{"compound": "Pu4CSe", "space_group": "P2/m", "method": "ML-DFT (r2SCAN)", "bulk modulus [GPa]": 58}